Within ML-r2SCAN+rVV10, a HfSnS₄(010) slab [Cmc2₁, orthorhombic] is found to have a valence band maximum below the vacuum level of 6.13 eV.
Within ML-r2SCAN with HSE06 band edges, a magnesium dopant on a calcium site (Mg_Ca) in monocalcium silicate (CaSiO₃) [C2/c, monoclinic] (at the allowed chemical potentials that minimize its formation energy) (remark: further charges may be stable) is found to have a defect formation energy at mid-gap of 0.82 eV.
Sr₄BiAs₆WO₂₂ [P1, triclinic] was studied in ML-HSE06 hybrid DFT, where its predicted electronic band gap equals 1.83 eV.
Be solute in Pt at 400 K was studied in ML-r2SCAN meta-GGA, where its free energy of grain boundary segregation equals -0.42 eV.
amorphous Al₀.₆₄La₀.₁₅Sr₀.₁₁Ta₀.₁O₁.₅₄₅ was studied in ML-r2SCAN meta-GGA (remark: a learned potential made the glass), where its low-frequency dielectric constant equals 12.3.
The (10-10) facet of manganese(II) hexacyanoosmate(II) (Mn₂Os(CN)₆) [P-31m, trigonal] was studied in ML-r2SCAN meta-GGA, where its valence band maximum below the vacuum level equals 6.06 eV.
Mo₄Te₃ [C2/m, monoclinic] was studied in ML-PBEsol with spin–orbit coupling, where its ρ(300 K) equals 133 micro-ohm cm.
Hydrogen in an interstitial position (Hᵢ) in indium(III) antimonide (InSb) [P6₃mc, hexagonal] was studied in an ML model of the study of a defect (r2SCAN+rVV10, against HSE06's band edges) (remark: further charges may be stable), where its E_f(defect) at EF = (EV + EC)/2 for the most favorable chemical potentials equals 1.80 eV.
a Mo₂NiBe₂(111) slab [P4/mbm, tetragonal] was studied in ML-r2SCAN meta-GGA, where its work function Φ equals 4.54 eV.
The (10-1) surface of C11H15BF2 [P-1] was studied in ML-r2SCAN+rVV10, where its specific surface energy equals 0.10 J/m^2.
A nitrogen dopant on an oxygen site (N_O) in KCuCO₃ [P2₁/c, monoclinic] was studied in ML-r2SCAN with HSE06 band edges (remark: further charges may be stable), where its (-/0) acceptor level above the valence band equals 1.81 eV.
Within ML-r2SCAN meta-GGA, Y₂ZrN₂S₂ [P4/mmm, tetragonal] is found to have an average electron effective mass of 0.40 m0.
the GaAs₁₋ₓSbₓ (x = 0.5625)/InₓGa₁₋ₓSb (x = 0.1875) heterojunction, coherently strained to (001)-oriented InP was studied in ML-HSE06 with spin–orbit coupling (remark: this method failed a lab check), where its VBO (GaAs₀.₄₃₇₅Sb₀.₅₆₂₅ − In₀.₁₈₇₅Ga₀.₈₁₂₅Sb) equals -0.48 eV.
A neutral Al vacancy in Zn2Al9 [P21/c] (Al-rich) was studied in ML-r2SCAN meta-GGA, where its formation energy E_f equals 0.43 eV.
Within ML-r2SCAN meta-GGA, Zn2In2GaP3Te2 [C2] is found to have an ε∞ (r2SCAN) of 9.3.
an ordered Cd₀.₂Hg₀.₈Te(312) slab [I-4, tetragonal] was studied in ML-r2SCAN meta-GGA, where its specific surface energy equals 0.19 J/m^2.